{"formula": "TlSnSbO6", "sg": "P-31c", "case": "C on Sb's site", "xc": "ML-r2SCAN with HSE06 band edges", "remark": "further charges may be stable", "(-1/0) defect level above the top of the valence band [eV]": 1.30}
{"formula": "O₃TiCo₈", "sg": "No. 156", "xc": "ML-DFT-r2SCAN", "free-carrier plasma frequency [eV]": 2.38}
{"formula": "LaPa₃N₆", "sg": "No. 11", "case": "N vacancy (VN)", "xc": "ML-r2SCAN with HSE06 band edges", "remark": "further charges may be stable", "(-1/0) defect level above the top of the valence band [eV]": 2.04}
{"formula": "Zr₃LaN", "sg": "No. 63", "case": "(010) slab", "xc": "ML-DFT-r2SCAN", "OH adsorption energy (r2SCAN) [eV]": -2.59}
{"formula": "1L-MoSSe (S side down)/TiSe₂", "xc": "ML-r2SCAN+rVV10", "unrelaxed W_sep [J/m²]": 0.28}
{"formula": "Pb₄InTe₅", "sg": "No. 12", "xc": "ML-DFT-r2SCAN", "ρ(300 K) [μΩ cm]": 121}
{"formula": "Cd₃Ho₂O₆", "sg": "No. 139", "xc": "ML-DFT-r2SCAN", "optical permittivity ε_opt": 4.41}
{"formula": "Mg7Sb2Pd14Au4", "sg": "P-4m2", "case": "(112) surface", "xc": "ML-DFT-r2SCAN", "E_surf [J/m²]": 1.20}